Estimates, from a fitted model

Columns: ML-estimated room-temperature resistivity [μΩ cm]; ML-estimated melting point [K]; ML-estimated maximum zone-centre phonon frequency [cm⁻¹]; ML-estimated compression modulus [GPa]; ML-estimated shear modulus [gigapascals]
Co2SnYb: 50 1500 240 120 52
LaCuP2: 68 1500 302 96 46.9
Y3MgC: 163 1600 366 68 45.5
Ti5Te6: 340 1600 255 57 36.7
Mg2GaPt: 15.1 1300 291 92 48.5
Na24Ge136 [Fd-3m]: 90 750 290 58 29.3
NdO2Pt2Te: 67 1600 532 122 40.6
YPt2CO2: 69 1600 1358 161 53
TbAg2Ge2: 25.8 1400 272 88 40.5
LaAl0.76Si1.24: 53 1800 432 78 49.1
LaGa0.69Si1.31: 64 1600 392 79 48.6
SmSi4Pd: 49.5 1500 405 112 60
VRh0.1Os0.9 [No. 221]: 55 2200 262 290 119
Sm3Rh4In13: 33.4 1300 206 83 40.2
TbGePt2 [No. 225]: 92 1800 216 149 52
CaCr5: 60 1600 334 98 55